Crystal  Space group  Case  Method  Remark  Result
tetragonal intermetallic NiPt<sub>6</sub>Au  P4/mmm, tetragonal  -  ML-DFT (r2SCAN)  -  elastic shear modulus 63 GPa
KNbO<sub>3</sub>–SrTi<sub>0.75</sub>Sn<sub>0.25</sub>O<sub>3</sub> heterointerface (substrate: LaLuO<sub>3</sub>(001))  -  -  an ML model of a dielectric-dependent hybrid + SOC  this method failed a lab check  conduction-band offset (SrSn<sub>0.25</sub>Ti<sub>0.75</sub>O<sub>3</sub> minus KNbO<sub>3</sub>) 0.60 eV
tetragonal intermetallic Sr<sub>5</sub>In<sub>4</sub>  I4/mmm, tetragonal  -  ML-DFT (r2SCAN)  -  bulk modulus 26.2 GPa
cubic lithium ruthenium nitride (LiRu<sub>4</sub>N<sub>4</sub>)  P-43m, cubic  -  ML-DFT (r2SCAN)  -  bulk modulus 257 GPa
(11-20) trigonal ordered ZnSe<sub>0.2</sub>S<sub>0.8</sub> surface  P3m1, trigonal  -  ML-r²SCAN+rVV10  -  ionization potential 6.11 eV
(112) monoclinic intermetallic Au<sub>6</sub>Sn<sub>5</sub> surface  C2/c, monoclinic  -  an ML model of the study of adsorption in HSE06+D4 (starting from r²SCAN+rVV10's structures)  -  HSE06-D4 E<sub>ad</sub> of O 1.01 eV
ScNiSi/ZnO(0001) interface  -  -  ML-r²SCAN with HSE06 band edges  this method failed a lab check  Schottky barrier height for electrons -0.70 eV
Au(110) (Fm-3m)/YOF(0001) (R-3m)  -  -  ML-r²SCAN+rVV10 with HSE06 band edges  this method failed a lab check  Schottky barrier height for electrons 3.72 eV
orthorhombic Ca<sub>4</sub>Mg<sub>42</sub>Sc<sub>14</sub>Zn<sub>3</sub>Sn  Cmm2, orthorhombic  zinc–magnesium anti-site defect pair, charge: 0  ML-DFT (r2SCAN)  -  antisite pair formation energy (nearby sites) -0.20 eV
tetragonal magnesium beryllium selenide (MgBeSe<sub>2</sub>)  I-42d, tetragonal  (103) surface  ML-DFT (r2SCAN)  -  γ<sub>surf</sub> 0.63 J m⁻²
Ia-3 In2O3(100) on P63mc GaN(11-20)  -  -  ML-r²SCAN+rVV10 with HSE06 band edges  -  valence-band offset (In<sub>2</sub>O<sub>3</sub> minus GaN) -1.09 eV
MgMoO4  I41/a  Mn on Mo's site  ML-hybrid DFT (HSE06)  further charges may be stable  (0/−1) level relative to the valence band maximum 1.97 eV
Re<sub>3</sub>Se<sub>4</sub>Br homobilayer  -  -  ML-r²SCAN+rVV10  this method failed a lab check  energy per unit area required to separate the layers 0.334 J m⁻²
trigonal tantalum tin carbide (Ta<sub>4</sub>Sn<sub>2</sub>C<sub>3</sub>)  P-3m1, trigonal  (01-12) surface  ML-DFT (r2SCAN)  -  γ<sub>surf</sub> 1.30 J m⁻²
cubic lutetium rhodium carbide (LuRh<sub>3</sub>C)  Pm-3m, cubic  (111) surface  ML-vdW-DF3-opt2  -  vacuum work function 4.86 eV
LaGaO<sub>3</sub>(100)/In(101) interface  -  -  ML-r²SCAN+rVV10 with HSE06 band edges  -  Schottky barrier height for electrons 1.69 eV
orthorhombic MgCd<sub>2</sub>Se<sub>2</sub>S  Cmc2<sub>1</sub>, orthorhombic  N-for-Se substitution (N<sub>Se</sub>)  ML-r²SCAN+rVV10 with HSE06 band edges  further charges may be stable  (0/−1) level relative to the valence band maximum 0.58 eV
Sr<sub>2</sub>TiO<sub>4</sub>(001)/Zn(0001) interface  -  -  ML-r²SCAN+rVV10  this method failed a lab check  reversible work per unit area to separate the interface into two free surfaces 0.84 J m⁻²
(10-1) triclinic Hg<sub>8</sub>H<sub>11</sub>NO<sub>7</sub> surface  P-1, triclinic  from the bulk band edges  ML-hybrid DFT (HSE06)  -  ionization potential 5.90 eV
Hf3Al3MoIr6  Pbam  -  ML-DFT (r2SCAN)  -  bulk modulus 239 GPa
rhombohedral yttrium titanium nitride (Y<sub>5</sub>Ti<sub>3</sub>N<sub>8</sub>)  R-3m, rhombohedral  (10-14) surface  ML-DFT (r2SCAN)  -  vacuum work function 1.88 eV
Pr(0001) (P6<sub>3</sub>/mmc)/WN(0001) (P-6m2)  -  -  ML-r²SCAN+rVV10  this method failed a lab check  work per unit area to separate the interface into two free surfaces 4.71 J m⁻²
trigonal potassium yttrium copper oxide (KY<sub>2</sub>CuO<sub>4</sub>)  P-3m1, trigonal  -  ML-DFT (r2SCAN)  -  CBM effective mass 1.08 m_e
rhombohedral plutonium palladium carbide (Pu<sub>3</sub>PdC<sub>4</sub>)  R-3m, rhombohedral  neutral vacant C site (Va<sub>C</sub>), under carbon-rich conditions  ML-DFT (r2SCAN)  -  defect formation enthalpy ΔH<sub>f</sub> 0.78 eV